# Machine-learning estimates for real and hypothetical materials (not simulated directly)

ML-r2SCAN run on Hg2Cu3MnS8 (space group P-421m) (remark: without LO-TO splitting) finished: ω_max(Γ) = 401 cm-1
ML-HSE06 with spin–orbit coupling run on In0.0625Al0.4375Ga0.5As/Al0.875In0.125P interface on a (001) GaAs substrate (remark: this method failed a lab check) finished: conduction band offset of the second layer with respect to the first layer = -0.53 eV
ML-r²SCAN+rVV10 with HSE06 band edges run on NiAl(110)/In2O3(110) (bixbyite type) finished: n-SBH = -0.34 eV
ML-r2SCAN run on Rh4Mo2ZnCa (space group R-3m) finished: plasma energy ħω_p = 3.49 eV
ML-r2SCAN run on Sc4Zr4GeSe7 (space group P-6m2) finished: plasma energy ħω_p = 2.86 eV
ML-r2SCAN run on K on AlGaN2(0001) finished: interface energy E_int = 1.56 J/m²
ML-r²SCAN+rVV10 with HSE06 band edges run on LaMg(110) on top of InGaZnO4(11-20) (remark: this method failed a lab check) finished: n-SBH = -0.24 eV
ML-r²SCAN+rVV10 run on PtSe2O8 (space group P21/c) finished: hole mass = 6.0 m_e
ML-G0W0 with spin-orbit coupling run on MnIn3Ga5As4Se6 (space group R3m) finished: predicted energy gap = 1.15 eV
ML-HSE06 run on Ca7H12Br2 (space group P-6) finished: predicted energy gap = 4.84 eV
ML-r2SCAN run on Ca3SrSe2S2 (space group F-43m) finished: hole mass = 1.90 m_e
ML-r2SCAN run on In3Pd2RhY3 (space group P-62m) finished: bulk modulus = 98 GPa
ML-HSE06 on a learned potential's paths run on GaNiSe2 (space group R-3m), Ni vacancy (V_Ni) diffusion, ion charge: 1, path: the easiest finished: diffusion barrier = 0.89 eV
ML-r²SCAN+rVV10 run on FeY12Si3S20 (space group Pm) finished: bulk modulus = 74 GPa
ML-r2SCAN run on Cu18Co5Ga6Zn18La3 (space group I4/mmm) finished: plasma energy ħω_p = 3.13 eV
ML-r2SCAN run on ZnAg2Mg6 (space group P-3m1) finished: E_form = -0.08 eV/atom
ML-r2SCAN run on SnErLi (space group C2/m) finished: G = 38.9 GPa
ML-r2SCAN run on HfPb3O8 (space group P2) finished: predicted energy gap = 0.86 eV
ML-PBEsol run on CaMg3Ti2Cr4Co4 (space group R3m) finished: G = 47.8 GPa
an ML model of a dielectric-dependent hybrid with spin–orbit coupling run on PbHf0.25Ti0.75O3/KTaO3 on SrSnO3(001) (remark: this method failed a lab check) finished: conduction band offset of the second layer with respect to the first layer = 0.27 eV
ML-r²SCAN+rVV10 run on thallium indium sulfide (space group I4/mcm), (105) surface plane finished: E_surf = 0.38 J/m²
ML-r²SCAN+rVV10 run on SiSeS (space group C2/m), (100) surface plane, from the bulk band edges finished: ionization potential (IP) = 6.05 eV
ML-r²SCAN with HSE06 band edges run on CaGaO4B (space group Ccc2), Si incorporated on the Ga sublattice (remark: further charges may be stable) finished: transition level ε(+1/0) measured from the VBM = 5.32 eV
ML-r2SCAN run on CuSr2O4 (space group I4/mmm) finished: plasma energy ħω_p = 3.23 eV